Rough figures, taken from calculations and perturbed at random.

Evaluating the n-type Schottky barrier height for an α-FeSi$_{2}$/InAs(100) stack (remark: this method failed a lab check: a barrier's change between two contacts on one III–V crystal; this method failed a lab check: a barrier's change between two nitrides or other such compounds on Si or Ge) with approximate r2SCAN with HSE06 band edges gives -0.3 eV.
The approximate r2SCAN+rVV10 with HSE06 band edges functional places the E$_{v}$(Bi$_{2}$Te$_{2}$S) - E$_{v}$(MgCl$_{2}$) for a MgCl$_{2}$/Bi$_{2}$Te$_{2}$S heterobilayer (remark: this method failed a lab check: barrier for holes) at about 4.20 eV.
What does approximate PBE0 give for the ε(+1/+2) − E$_{v}$ of La on Ca's site next to O on F's site in CaF2 (Fm-3m) (remark: the host may rearrange around La_Ca–O_F(+2))? 1.48 eV.
The binding energy E$_{b}$ (neutral pair from neutral constituents, energy cost of separating the pair) that approximate HSE06 assigns to the As$_{\mathrm{Si}}$–F$_{\mathrm{C}}$ pair in 4H-SiC is 3.03 eV.
Within the approximate r²SCAN approximation, the work of adhesion W$_{ad}$ for rigid separation for a film of crystalline ReRu on HfO$_{2}$, interfacial oxygen 4.5 nm⁻² (remark: a learned potential made the glass) takes the value 2.2 J/m2.
Property: energy barrier for migration within the (0 0 1) plane; system: migration of the ruthenium interstitial in SnO (No. 129, tetragonal, charge state +1, unpaired electrons: 1) (remark: The search reached its limit of time before it had tried every likely hop, so a lower path is likelier than usual); approximate HSE06 value: about 1.2 eV.
The approximate HSE06 data give the ε(-1/0) − E$_{v}$ for C$_{\mathrm{N}}$ in Si$_{2}$N$_{2}$O (No. 36) as 2.78 eV.
The value we adopt for the approximate r²SCAN energy at the substitutional site in the second Si atomic layer relative to the main interface site of S in place of Ge or Si at the interface of Ge on Si(001) (1.69×10¹⁴ per cm²) is about 0.07 eV.
Property: W$_{sep}$; system: Pd$_{2}$B(101) [Pnnm] deposited on CaTiO$_{3}$(010) [Pnma] (remark: this method failed a lab check: work of separation); approximate r2SCAN+rVV10 value: 0.76 J/m2.
Evaluating the p-type Schottky barrier height for Pnnm CuSe2(010) on Fm-3m BaSe(100) (remark: this method failed a lab check: a barrier's change between two metals on one substrate) with approximate r2SCAN+rVV10 with HSE06 band edges gives about 0.5 eV.
In the case of the B$_{\mathrm{Si}}$–F$_{\mathrm{i}}$ pair in α-quartz SiO$_{2}$ (No. 154) (remark: B_Si–F_i(-2) is lower with its parts further apart; B_Si–F_i can rearrange into a lower defect; F_i can rearrange into a lower defect), the binding energy E$_{b}$ (B$_{\mathrm{Si}}^{-1}$ + F$_{\mathrm{i}}^{-1}$ -> (B$_{\mathrm{Si}}$-F$_{\mathrm{i}}$)$^{-2}$, energy cost of separating the pair) from approximate r²SCAN is -1.47 eV.
The approximate HSE06 number for the ε(+1/+2) − E$_{v}$ of the Al$_{\mathrm{Hf}}$–Ta$_{\mathrm{Hf}}$ pair in ferroelectric orthorhombic HfO$_{2}$ is 0.2 eV.
Approximate r2SCAN+rVV10 with HSE06 band edges predicts the E$_{v}$(Mo$_{0.5}$W$_{0.5}$Te$_{2}$) - E$_{v}$(HfNCl) for HfNCl on Mo0.5W0.5Te2 (remark: this method failed a lab check: barrier for holes) to be 3.33 eV.
Using approximate r²SCAN, we find that the formation energy of a vacancy for V$_{\mathrm{Ir}}$-mediated Au$_{\mathrm{Ir}}$ diffusion in Ir (No. 225, fcc) is 1.38 eV.
